compound & space group & method & result \\
\hline
P₉ScTa₁₃ & P6̄m2, hexagonal & ML-r2SCAN & plasma frequency ω_p 2.5 eV \\
Ga₃Ge₃IrRh₂ScY₃ & Amm2, orthorhombic & ML-r2SCAN & plasma frequency ω_p 3.4 eV \\
I₅MnTl₂ & P4/mmm, tetragonal & ML-r2SCAN+U+rVV10 & plasma frequency ω_p 1.8 eV \\
Mn2CoB2 & I-42m & ML-r2SCAN & plasma frequency ω_p 3.3 eV \\
IrCu2Ga8 & C2/m & ML-r2SCAN, from the Fermi surface & average unscreened plasma frequency 5.0 eV \\
Cd₅Mg₂Zn₅ & C2/m, monoclinic & ML-r2SCAN & Drude plasma frequency calculated with r2SCAN 7.1 eV \\
Ba₂IrSn₈ & P4/mmm, tetragonal & ML-r2SCAN & plasma frequency ω_p 3.1 eV \\
CdCo₂Cu & P4₂/m, tetragonal & ML-r2SCAN & plasma frequency ω_p 5.2 eV \\